Machine-learning estimates (not first-principles results).

Calculations on amorphous Si17Sb6Se68Te9 with ML-r²SCAN+D3 (remark: a learned potential made the glass) yield a ΔE_form of -0.2 eV atom⁻¹.
With ML-r²SCAN+D3, we obtain for melt-quenched amorphous Ge12Si13Sb15Te43S17 (at.%) (remark: a learned potential made the glass) a ΔE_form of -0.1 eV atom⁻¹.
With ML-r2SCAN, we obtain for amorphous Ta65Mg27Sb8 oxide (remark: a learned potential made the glass) a ΔE_form of -2.8 eV atom⁻¹.
With ML-r²SCAN+D3, we obtain for melt-quenched amorphous Ge29Si62Sb9 (at.%) (remark: a learned potential made the glass) a ΔE_form of -0.3 eV atom⁻¹.
Calculations on melt-quenched amorphous As9Sb25Se66 (at.%) with ML-r²SCAN+D3 (remark: a learned potential made the glass) yield a ΔE_form of -0.1 eV atom⁻¹.
Calculations on melt-quenched amorphous Ge10As39Sb27Se24 (at.%) with ML-r²SCAN+D3 (remark: a learned potential made the glass) yield a ΔE_form of 0.0 eV atom⁻¹.
Calculations on melt-quenched amorphous Sr0.63Si0.31Mg0.06O1.07N0.16 with ML-r2SCAN (remark: a learned potential made the glass) yield a ΔE_form of -2.8 eV atom⁻¹.
With ML-r2SCAN, we obtain for melt-quenched amorphous Si0.79Y0.21O1.523N0.248 (remark: a learned potential made the glass) a ΔE_form of -2.8 eV atom⁻¹.
Calculations on melt-quenched amorphous (SiO2)0.851(La2O3)0.08(Sc2O3)0.069 with ML-r2SCAN (remark: a learned potential made the glass) yield a ΔE_form of -3.1 eV atom⁻¹.
Calculations on melt-quenched amorphous Ge2As8Sb10S80 (at.%) with ML-r²SCAN+D3 (remark: a learned potential made the glass) yield a ΔE_form of 0.0 eV atom⁻¹.
Calculations on melt-quenched amorphous Sr0.47Si0.41Sc0.12O1.26N0.14 with ML-r2SCAN (remark: a learned potential made the glass) yield a ΔE_form of -3.0 eV atom⁻¹.
Calculations on melt-quenched amorphous Si0.55Y0.37Ta0.08O1.615N0.16 with ML-r2SCAN (remark: a learned potential made the glass) yield a ΔE_form of -3.1 eV atom⁻¹.
With ML-r²SCAN+D3, we obtain for melt-quenched amorphous Mn5Sb18Se61S16 (at.%) (remark: a learned potential made the glass) a ΔE_form of -0.1 eV atom⁻¹.
Calculations on melt-quenched amorphous Si0.81La0.19O0.972N0.622 with ML-r2SCAN (remark: a learned potential made the glass) yield a ΔE_form of -2.3 eV atom⁻¹.
With ML-r2SCAN, we obtain for melt-quenched amorphous Y0.48Si0.37Sc0.15O1.332N0.235 (remark: a learned potential made the glass) a ΔE_form of -3.2 eV atom⁻¹.
Calculations on amorphous Si70Sr17Al13 oxide with ML-r2SCAN (remark: a learned potential made the glass) yield a ΔE_form of -3.0 eV atom⁻¹.
With ML-r2SCAN, we obtain for amorphous Si62Ta31Sc7 oxynitride with 30% N (remark: a learned potential made the glass) a ΔE_form of -2.3 eV atom⁻¹.
Calculations on melt-quenched amorphous Al0.45Si0.4Ti0.15O0.944N0.554 with ML-r2SCAN (remark: a learned potential made the glass) yield a ΔE_form of -2.3 eV atom⁻¹.
Calculations on amorphous Si63Al27Y5La5 oxynitride with 6% N with ML-r2SCAN (remark: a learned potential made the glass) yield a ΔE_form of -2.9 eV atom⁻¹.
With ML-r²SCAN+D3, we obtain for melt-quenched amorphous Sb19Te58Se23 (at.%) (remark: a learned potential made the glass) a ΔE_form of 0.0 eV atom⁻¹.
With ML-r2SCAN, we obtain for melt-quenched amorphous Si0.63Mg0.24La0.13O0.994N0.468 (remark: a learned potential made the glass) a ΔE_form of -2.4 eV atom⁻¹.
With ML-r2SCAN, we obtain for melt-quenched amorphous (Ta2O5)0.402(SiO2)0.425(Al2O3)0.173 (remark: a learned potential made the glass) a ΔE_form of -3.0 eV atom⁻¹.
With ML-r²SCAN+D3, we obtain for melt-quenched amorphous Si15Sb50Te11Se24 (at.%) (remark: a learned potential made the glass) a ΔE_form of 0.0 eV atom⁻¹.
Calculations on amorphous La53Al40Ta7 oxide with ML-r2SCAN (remark: a learned potential made the glass) yield a ΔE_form of -3.4 eV atom⁻¹.
With ML-r2SCAN, we obtain for amorphous Si71Ta18La11 oxide (remark: a learned potential made the glass) a ΔE_form of -3.0 eV atom⁻¹.
Calculations on melt-quenched amorphous Ge64As32S4 (at.%) with ML-r²SCAN+D3 (remark: a learned potential made the glass) yield a ΔE_form of 0.0 eV atom⁻¹.
With ML-r²SCAN+D3, we obtain for amorphous Si8Sb8Ge16Se34Te34 (remark: a learned potential made the glass) a ΔE_form of -0.1 eV atom⁻¹.
With ML-r2SCAN, we obtain for melt-quenched amorphous (Al2O3)0.6(SiO2)0.288(TiO2)0.112 (remark: a learned potential made the glass) a ΔE_form of -3.1 eV atom⁻¹.
With ML-r²SCAN+D3, we obtain for melt-quenched amorphous Ge16Sb46S38 (at.%) (remark: a learned potential made the glass) a ΔE_form of -0.1 eV atom⁻¹.
Calculations on amorphous Si48Y37Sr15 oxide with ML-r2SCAN (remark: a learned potential made the glass) yield a ΔE_form of -3.3 eV atom⁻¹.
With ML-r²SCAN+D3, we obtain for melt-quenched amorphous As24Te19Se57 (at.%) (remark: a learned potential made the glass) a ΔE_form of 0.0 eV atom⁻¹.
Calculations on melt-quenched amorphous (Al2O3)0.328(Y2O3)0.311(SiO2)0.246(TiO2)0.115 with ML-r2SCAN (remark: a learned potential made the glass) yield a ΔE_form of -3.4 eV atom⁻¹.